Please note that all values here are machine-learned estimates of the indicated method's results, not actual calculations or measurements. Some random noise has been added.

For reference, the ML-predicted HSE06 pair stabilization energy (energy saved by combining two neutral defects into a neutral complex) for a single Mo atom replacing W and one C atom in place of a host S atom on neighbouring sites in bulk 2H-WS2 is 1.0 eV.
In ML-predicted HSE06, the pair binding energy (energy of the isolated neutral defects minus that of the neutral pair) associated with the 1NN complex of the Ga-on-Ge substitution with a vacancy on the O sublattice in rutile GeO2 is 2.4 eV.
Evaluating the neutral-pair binding energy for a defect pair in BAs (F-43m) with the Cr-on-B substitution next to a single Si atom replacing As with ML-predicted HSE06 gives about 0.3 eV.
The ML-predicted HSE06 value of the neutral-pair binding energy (positive when the pair is more stable than its separate neutral parts) for monoclinic HfO2 with one Ru atom in an interstitial position sitting right next to the Te-on-O substitution is 0.5 eV.
Our ML-predicted HSE06 estimate of the neutral-state binding energy for a single Mo atom replacing La immediately neighbouring Mn occupying one La site in La2O3 (P-3m1) is 0.4 eV.
We report the ML-predicted HSE06 defect-pair binding energy (all species neutral, positive for attraction) for Au substituting for In paired with Zr at a site normally held by In at nearest-neighbour distance in In0.5Ga0.5As, with In and Ga in alternate (001) planes (the real alloy is mostly random) as 0.8 eV.
